Approximate values from a learned model (not simulated directly):

We ran ML-r2SCAN meta-GGA on LiInO2 (R-3m) (at 300 K) and found that its isotopically pure lattice thermal conductivity is 4 W/(m K).
We ran ML-r2SCAN meta-GGA on Hf3N (P63/mmc) and found that its predicted electronic band gap is 0.0 eV.
We ran ML-r²SCAN+rVV10 on a neutral Vac_Te center in Ge2S2SiTe2 (C2/m, monoclinic) (Te-rich chemical potentials) and found that its formation enthalpy is 1.4 eV.
We ran ML-r2SCAN meta-GGA on Ag2Ga12Ir2PdSc6Zn (Amm2, orthorhombic) and found that its ΔH_f is -0.6 eV/atom.
When amorphous As15Se85 is calculated with an ML model of a learned potential, the ρ_mass is 4.1 g/cc.
When the AlSb(110)–ZrC interface is calculated with ML-r2SCAN meta-GGA, the specific interface energy γ_i is 0.8 J/m².
We ran ML-r2SCAN meta-GGA on CrLa on amorphous SiO2 (remark: a learned potential made the glass) and found that its unrelaxed interfacial separation energy per unit area is 2.5 J/m².
When CFe2Mo4 (Pma2, orthorhombic) is calculated with ML-r2SCAN meta-GGA, the compression modulus is 242 GPa.